Predictions of a model fitted to DFT for real and hypothetical materials (not calculations):

Hf$_{23.1}$W$_{7.7}$O$_{69.2}$ glass / ML-r2SCAN with HSE06's shift (remark: a learned potential made the glass; this method failed a lab check) / estimated Tauc gap 4.2 eV
I-42d AgInSe2(110) on Cmcm Pb2Nb2O7(010) / ML-r2SCAN+rVV10 with HSE06 band edges / valence offset (film less substrate) 1.4 eV